# Machine-learning estimates for real and hypothetical materials

We ran ML-r²SCAN+rVV10 on AgMg(110) bonded to Nb2C(01−11) (remark: this method failed a lab check) and found that its work of separation is 2.37 J/m².